Machine-learning estimates, not calculations

C2/m Ti8Se3(001) on Pm-3m HfRu(110)
functional: surrogate r²SCAN+rVV10
work per unit area to separate the interface into two free surfaces: 3.28 J/m^2

Cmcm Ca3VN3(100) on Fm-3m PrN(100)
functional: surrogate r²SCAN+rVV10
work per unit area to separate the interface into two free surfaces: 1.06 J/m^2

Pm-3m Ti3AlC(100) on P6222 NbGe2(10-10)
functional: surrogate r²SCAN+rVV10
work per unit area to separate the interface into two free surfaces: 3.09 J/m^2

Fd-3m Ca2Ta2O7(110) on F-43m ZnTe(110)
functional: surrogate r²SCAN+rVV10
work per unit area to separate the interface into two free surfaces: 0.39 J/m^2